According to ML-DFT-r2SCAN, Y3PdSi3 (C2/m) has a net magnetic moment μ of 0.01 μ_B/atom.
At the ML-DFT-r2SCAN level, Cu₉Cd₉Cr₂TaSc₃ (P-3m1) shows an elastic tensor component C12 of 70 GPa.